amorphous Cu59Ba41 oxynitride with 19% N was studied in ML-r2SCAN+rVV10 (remark: a learned potential made the glass), where its mass per unit volume equals 5.47 g/cm3.

Within ML-r2SCAN, the K4TaO5 (210) surface (I4) is found to have an ionization energy of 3.70 eV.

Within ML-r2SCAN, amorphous Mo-Co-Si-Nb (29 at.% Co, 16 at.% Si and 15 at.% Nb, balance Mo) (remark: a learned potential made the glass) is found to have a mass per unit volume of 8.71 g/cm3.

RaMoS4 (Pnma) was studied in ML-HSE06, where its estimated band gap Eg equals 2.17 eV.

Within ML-r2SCAN, Ge2SnS6 (Ibam) is found to have a mh* of 1.79 mₑ.

the BiBa2NbO6 (21-34) surface (R-3) was studied in ML-r2SCAN, where its ionization energy equals 4.42 eV.

GaGeBr (Cmcm) was studied in ML-r2SCAN+rVV10, where its bulk modulus B equals 27.3 GPa.

Within ML-r2SCAN, amorphous Mg36Nb34N23C7 at 2.659 g/cm³ (remark: a learned potential made the glass) is found to have an εs of 16.2.

Within ML-r2SCAN, Nd3CoMn3 (P4/mbm) is found to have a ΔEf of 0.04 eV/atom.

Within ML-r2SCAN with HSE06's shift, amorphous boron calcium oxide (B0.81Ca0.19O1.405) (remark: a learned potential made the glass; this method failed a lab check) is found to have an estimated optical band gap (Tauc) of 7.17 eV.

Within ML-r2SCAN+rVV10, the IrSbAs (010) surface (Pca2_1) is found to have an ionization energy of 5.17 eV.

The (0001) surface of NaNiAsO4 (R-3) was studied in ML-r2SCAN+U, where its ionization energy equals 5.75 eV.